ML-r2SCAN+rVV10 predicts that bilayer CrPSe<sub>4</sub> (remark: this method failed a lab check) has a work of adhesion (W<sub>ad</sub>) of 0.266 J/m2.
ML-r2SCAN+rVV10 predicts that bilayer CuTe<sub>2</sub>I (remark: this method failed a lab check) has a work of adhesion (W<sub>ad</sub>) of 0.301 J/m2.
ML-r2SCAN+rVV10 predicts that bilayer GaSiSe (remark: this method failed a lab check) has a work of adhesion (W<sub>ad</sub>) of 0.249 J/m2.
ML-r2SCAN+rVV10 predicts that bilayer Ti<sub>2</sub>PSe<sub>2</sub> (remark: this method failed a lab check) has a work of adhesion (W<sub>ad</sub>) of 0.374 J/m2.
ML-r2SCAN+rVV10 gives bilayer Al2S3 (remark: this method failed a lab check) a work of adhesion (W<sub>ad</sub>) of 0.322 J/m2.
ML-r2SCAN+rVV10 gives bilayer Cu<sub>3</sub>Se<sub>2</sub>O<sub>6</sub>Cl<sub>2</sub> (remark: this method failed a lab check) a work of adhesion (W<sub>ad</sub>) of 0.270 J/m2.
ML-r2SCAN+rVV10 gives bilayer VAgP<sub>2</sub>Se<sub>6</sub> (remark: this method failed a lab check) a work of adhesion (W<sub>ad</sub>) of 0.263 J/m2.
ML-r2SCAN+rVV10 predicts that bilayer Nb<sub>2</sub>CuTe<sub>4</sub> (remark: this method failed a lab check) has a work of adhesion (W<sub>ad</sub>) of 0.414 J/m2.
ML-r2SCAN+rVV10 predicts that bilayer PdO2 (remark: this method failed a lab check) has a work of adhesion (W<sub>ad</sub>) of 0.384 J/m2.
ML-r2SCAN+rVV10 predicts that bilayer (IO)<sub>2</sub>SeO<sub>4</sub> (remark: this method failed a lab check) has a work of adhesion (W<sub>ad</sub>) of 0.385 J/m2.
ML-r2SCAN+rVV10 predicts that bilayer NbNiSe<sub>5</sub> (remark: this method failed a lab check) has a work of adhesion (W<sub>ad</sub>) of 0.353 J/m2.
ML-r2SCAN+rVV10 predicts that bilayer TaSe<sub>4</sub>I (remark: this method failed a lab check) has a work of adhesion (W<sub>ad</sub>) of 0.271 J/m2.
ML-r2SCAN+rVV10 predicts that bilayer Ta2AgGe4 (remark: this method failed a lab check) has a work of adhesion (W<sub>ad</sub>) of 0.413 J/m2.
ML-r2SCAN+rVV10 predicts that bilayer TlSe (remark: this method failed a lab check) has a work of adhesion (W<sub>ad</sub>) of 0.350 J/m2.
ML-r2SCAN+rVV10 predicts that bilayer WCu2S4 (remark: this method failed a lab check) has a work of adhesion (W<sub>ad</sub>) of 0.277 J/m2.